Please note that all values here are machine-learned estimates of the indicated method's results, not actual calculations or measurements. Some random noise has been added.

Here the binding energy (positive if they attract) (between neutral defects) for the (Ca_Al + Hf_i) complex in alpha-alumina is given by estimated hybrid DFT (HSE06) as about 6.7 eV.
The estimated DFT (r2SCAN) value of the segregation energy (energy change on moving the dopant from inside the semiconductor to its most stable interface site) for a single sulfur atom replacing Si at the interface of YH2 (relaxed from COD 9009050) on Si (001) (remark: an idealized interface) is -3.5 eV.
For the HfGe2/Si (110) interface with the aluminum-on-Si substitution (remark: an idealized interface), the estimated DFT (r2SCAN) interfacial dopant segregation energy is -1.33 eV.
Estimated DFT (r2SCAN) | Nb (110) on Mo2C (111) with 1.1e15 atoms/cm² of fluorine where the two meet (remark: not checked against measurements) | relaxed adhesion energy (work per area to split the interface, minimized over which surface keeps the impurity) | about 0.7 J m-2
The estimated hybrid DFT (HSE06) pair binding energy (neutral defects, isolated defects minus complex) for the chromium–silicon complex (Cr_i–Si_As) in B3 AlAs is 2.6 eV.
If estimated DFT (r2SCAN) is used for magnesium substituting for Si at an interface site in the a-La0.6Sc0.4O1.5/SiGe (001) stack (remark: an idealized interface; a learned potential made the glass), the resulting segregation energy (negative when the best interface site is more stable than a site inside the semiconductor) is -1.25 eV.
